{"formula": "VP(10-10) grown on InN(10-10)", "xc": "ML-r2SCAN+rVV10", "remark": "this method failed a lab check", "ideal work of separation [J/m²]": 1.97}
{"formula": "C18H14OS2", "sg": "P-1", "xc": "ML-r2SCAN+rVV10", "hole effective mass m_h* [m0]": 6.8}
{"formula": "SrZn2Sn2", "sg": "F-43m, cubic", "xc": "ML-DFT (r2SCAN)", "elastic shear modulus [GPa]": 14.6}
{"formula": "KAu(OH)4", "sg": "C2/m, monoclinic", "xc": "ML-r2SCAN+rVV10", "E_f [eV atom⁻¹]": -1.00}
{"formula": "CoAs2O6", "sg": "C2/c, monoclinic", "xc": "ML-r2SCAN+U", "elastic shear modulus [GPa]": 34.1}
{"formula": "ZrIr3 on ZnO(000-1)", "xc": "ML-DFT (r2SCAN)", "interface energy [J/m²]": -0.44}
{"formula": "V4Zn2CN(10-11)", "sg": "P-3m1, trigonal", "xc": "ML-DFT (r2SCAN)", "surface energy σ [J/m²]": 2.23}
{"formula": "amorphous Ge43Sn30Te27", "xc": "ML-r2SCAN with HSE06's shift", "remark": "a learned potential made the glass; this method failed a lab check", "predicted optical gap E_opt from Tauc extrapolation [eV]": 0.27}